Estimates, from a fitted model

Table. ML-estimated volume modulus [GPa].
Er2As7Br 55
Yb0.1Eu1.9O3 135
LiS3 20.1
PrAsSe4 38.8
CuTe4Au (P2/c) 44.0
K2V2CuP2O12 46.3
HfAg2Te3 36.7
SrSiP2 61
Sm2Ge2O7 139
MgP 62
TiWN4 214
LaAl2C2 133
TiCoOsRh 266
Pd2W3N (P4132) 359
Ce0.48Pr0.52O1.85 170
Al0.8Co6.32Os0.088W0.792 209